Within ML-r²SCAN, Ag2TiO3 (silver titanate) (P2_12_12_1) is found to have an E_bind of the hole polaron of 131 meV. Ni4 Rh1 V1 (C2/m) was studied in ML-r²SCAN, where its elastic constant C66 equals 136.2 GPa. Within ML-r2SCAN+rVV10, Ba2 Bi3 Sb1 Zn4 (Pca2_1) is found to have a highest zone-centre LO frequency of 183 cm-1. Within ML-r²SCAN, Sn(SeO3)2 (tin(IV) selenite) (Pa-3) is found to have a TD derived from the average phonon frequency of 724 K. HfNi4Pt (F-43m) was studied in ML-r²SCAN, where its absorptive part of the interband relative permittivity at 0.5 eV equals 90. Within ML-r2SCAN+rVV10, Mg1 Ra2 S2 Te1 (Cmc2_1) (at 300 K) is found to have a lattice thermal conductivity κL of 1.57 W m-1 K-1. Within ML-r²SCAN, Pt1 Sc1 Ti1 (Fmmm) is found to have an elastic constant C44 of 44.1 GPa. the interface of Ge1−xSnx (x = 0.09375) with Si1−xGex (x = 0.84375), coherently strained to (001)-oriented Si0.5Ge0.5 was studied in ML-HSE06+SOC, where its predicted energy gap of the first layer equals 0.364 eV.